Neural-network predictions (not first-principles results).

compound	symmetry	method	result
GaCoGd	No. 62	ML-r2SCAN	real dielectric function ε1(633 nm) 1.5
CuNbPaGe₇	No. 71	ML-r2SCAN	resistivity–mean free path product along the worst axis 35.6 ×10⁻¹⁶ Ω m²
AgCu3I4	Pmn21	ML-HSE06	predicted lowest direct bandgap 2.66 eV
PuCe₃Te₈	No. 186	ML-r2SCAN	energetic preference for ferromagnetism over the lowest-lying alternative ordering 1 meV per magnetic atom